Approximate values from a learned model for real and hypothetical materials (not simulated directly)

Formula & Symmetry & System & Functional & Remark & Result \\
\hline
Be3Nb15Co2B25 & P-62m & - & ML-DFT (r2SCAN) & - & intrinsic resistivity at 300 K 30 μΩ cm \\
monoclinic Mg$_{5}$Al$_{2}$Te$_{8}$ & P2$_{1}$/m & Cu on the Mg site, in the growth that favours it most & ML-r²SCAN+rVV10 with HSE06 band edges & further charges may be stable & formation energy for E$_{F}$ in the middle of the band gap 0.2 eV \\
monoclinic Co$_{5}$Si & C2/m & - & ML-DFT (r2SCAN) & without LO-TO splitting & maximum zone-center phonon frequency (no LO-TO splitting) 339 cm-1 \\
α-CaF$_{2}$(111)/tetragonal BaTe$_{3}$(001) junction & - & - & ML-r²SCAN+rVV10 with HSE06 band edges & - & valence band discontinuity ΔE$_{v}$ (positive if higher in CaF$_{2}$) -3.7 eV \\
rhombohedral CaTiGe$_{3}$O$_{9}$ & R$\bar{3}$ & - & ML-DD-r²SCANH with spin-orbit coupling & - & estimated VBM–CBM gap 6.0 eV \\
tetragonal GaTi$_{17}$O$_{36}$ (100) surface & I$\bar{4}$m2 & - & ML-DFT (r2SCAN) & - & surface energy per unit area 0.9 J/m² \\
orthorhombic Na$_{3}$Ni$_{5}$PbF$_{15}$ & P2$_{1}$2$_{1}$2$_{1}$ & - & ML-hybrid DFT (HSE06) & - & electronic dielectric constant 2.4 \\
Pb(001) on MgWO4(010) (wolframite structure) & - & - & ML-r²SCAN+rVV10 with HSE06 band edges & - & electron Schottky barrier 0.8 eV \\
CuBO2 & I-42d & interstitial B & ML-r²SCAN with HSE06 band edges & further charges may be stable & acceptor level (0/-) above E$_{v}$ 2.4 eV \\
orthorhombic potassium hydrogen fluoride & Pnnm & - & ML-hybrid DFT (HSE06) & - & estimated VBM–CBM gap 9.6 eV \\
Ag2CdZn3Ga2S8 & P1 & F on S's site, in the growth that favours it most & ML-r²SCAN with HSE06 band edges & further charges may be stable & formation energy for E$_{F}$ in the middle of the band gap 1.2 eV \\
rhombohedral Ba$_{6}$Mg$_{6}$Sn$_{4}$Pd$_{3}$N$_{7}$ (0001) surface & R$\bar{3}$m & - & ML-RPBE & - & RPBE-calculated hydrogen adsorption energy ΔE_H* -0.4 eV \\
triclinic samarium digermanate & P$\bar{1}$ & - & ML-DFT (r2SCAN) & - & electron effective mass m* 0.5 m_e \\
TiAl3-type NbGa$_{3}$(001) contact to α-BaCu$_{2}$Se$_{2}$(100) & - & - & ML-r²SCAN+rVV10 with HSE06 band edges & this method failed a lab check & electron Schottky barrier 0.9 eV \\
amorphous Sb$_{19}$Ge$_{4}$Te$_{77}$ & - & - & ML-hybrid DFT (HSE06) & a learned potential made the glass & estimated electronic band gap ignoring tail states 1.1 eV \\
a-Al$_{2}$O$_{3}$/Ir$_{3}$Sc interface, with 7 O/nm² at the interface & - & - & ML-DFT (r2SCAN) & a learned potential made the glass & unrelaxed W$_{sep}$ 3.0 J/m² \\